Sn(101)/1L-WSSe (Se side down) contact / ML-r2SCAN+rVV10 / ideal work of separation (unrelaxed) 0.4 J m⁻²